Task: estimate the ML-DFT-r2SCAN result for PrNd3Co4Ag2 (Immm, no. 71).
Answer: visible light transmittance of a 10 nm film 21.8 %

Task: estimate the ML-DFT-r2SCAN result for La9Al7Cu6Ni14 (Pm, no. 6).
Answer: visible light transmittance of a 10 nm film 23.3 %

Q: What does ML-DFT-r2SCAN give for NiRuIr2 (P4/mmm, no. 123)?
A: The visible light transmittance of a 10 nm film is 9.0 %.

Task: estimate the ML-DFT-r2SCAN result for Ca2Al3Si4 (Cmc2_1, no. 36).
Answer: visible light transmittance of a 10 nm film 14.2 %

Task: estimate the ML-DFT-r2SCAN result for ZrTaRh (P4/nmm, no. 129).
Answer: visible light transmittance of a 10 nm film 18.9 %

Q: What does ML-DFT-r2SCAN give for BaPt2Al (P-1, no. 2)?
A: The visible light transmittance of a 10 nm film is 33.1 %.

Q: What does ML-DFT-r2SCAN give for Sc4ZnSn (P4/mmm, no. 123)?
A: The visible light transmittance of a 10 nm film is 30.1 %.

Q: What does ML-DFT-r2SCAN give for Y2Pd2Ge (C2/c)?
A: The visible light transmittance of a 10 nm film is 30.0 %.

Task: estimate the ML-DFT-r2SCAN result for Ho2Ni2Mg (Cmmm, no. 65).
Answer: visible light transmittance of a 10 nm film 28.4 %

Q: What does ML-r²SCAN+rVV10 give for La4At2SbSe (Cccm, no. 66)?
A: The visible light transmittance of a 10 nm film is 60.4 %.

Q: What does ML-DFT-r2SCAN give for Cu2AuBe2 (I4/mmm, no. 139)?
A: The visible light transmittance of a 10 nm film is 46.1 %.

Task: estimate the ML-DFT-r2SCAN result for Mg5HfIn6 (Immm, no. 71).
Answer: visible light transmittance of a 10 nm film 13.7 %

Task: estimate the ML-DFT-r2SCAN result for Y2NiGa (P2_1/m, no. 11).
Answer: visible light transmittance of a 10 nm film 32.4 %

Task: estimate the ML-DFT-r2SCAN result for SrBa2Mg2 (P4/mbm, no. 127).
Answer: visible light transmittance of a 10 nm film 59.5 %

Task: estimate the ML-DFT-r2SCAN result for Ca2PdAu7 (P-4m2, no. 115).
Answer: visible light transmittance of a 10 nm film 36.7 %

Task: estimate the ML-DFT-r2SCAN result for Mg8Ga3Ni36As (Cm, no. 8).
Answer: visible light transmittance of a 10 nm film 24.9 %

Task: estimate the ML-DFT-r2SCAN result for ordered YGa0.5Al0.5 (P2_1/m, no. 11).
Answer: visible light transmittance of a 10 nm film 39.7 %

Task: estimate the ML-DFT-r2SCAN result for ZrTa2Ir2 (I4/mmm, no. 139).
Answer: visible light transmittance of a 10 nm film 19.7 %

Q: What does ML-DFT-r2SCAN give for MgIn6Pt (Fm-3m)?
A: The visible light transmittance of a 10 nm film is 16.8 %.

Q: What does ML-DFT-r2SCAN give for Ti5Ge3N (P6_3/mcm, no. 193)?
A: The visible light transmittance of a 10 nm film is 23.5 %.

Q: What does ML-DFT-r2SCAN give for Y4Ru3Mg (Pmmm, no. 47)?
A: The visible light transmittance of a 10 nm film is 31.9 %.

Task: estimate the ML-DFT-r2SCAN result for Mg2Sc10Zn9Pd11 (P4/mmm, no. 123).
Answer: visible light transmittance of a 10 nm film 35.5 %

Q: What does ML-r²SCAN+rVV10 give for NiIrTe4 (P2/m, no. 10)?
A: The visible light transmittance of a 10 nm film is 23.8 %.

Q: What does ML-DFT-r2SCAN give for PtMg4 (P4/nbm, no. 125)?
A: The visible light transmittance of a 10 nm film is 28.7 %.

Task: estimate the ML-DFT-r2SCAN result for Ir2CoGa (F-43m).
Answer: visible light transmittance of a 10 nm film 15.5 %

Q: What does ML-DFT-r2SCAN give for Sc3Cu4Al4 (Immm, no. 71)?
A: The visible light transmittance of a 10 nm film is 31.6 %.

Q: What does ML-DFT-r2SCAN give for Ti4Mn6CrRu (C2/m, no. 12)?
A: The visible light transmittance of a 10 nm film is 18.0 %.

Task: estimate the ML-DFT-r2SCAN result for GaNbGeIn (Pmmm, no. 47).
Answer: visible light transmittance of a 10 nm film 21.3 %

Q: What does ML-DFT-r2SCAN give for BaVAl6 (P4/mmm, no. 123)?
A: The visible light transmittance of a 10 nm film is 19.1 %.

Q: What does ML-DFT-r2SCAN give for Au4Zn2MnY (P4/mmm, no. 123)?
A: The visible light transmittance of a 10 nm film is 32.4 %.

Task: estimate the ML-DFT-r2SCAN result for Ca3RhBi3 (Cmcm).
Answer: visible light transmittance of a 10 nm film 35.6 %

Q: What does ML-DFT-r2SCAN give for Y5Re24 (I-43m, no. 217)?
A: The visible light transmittance of a 10 nm film is 12.6 %.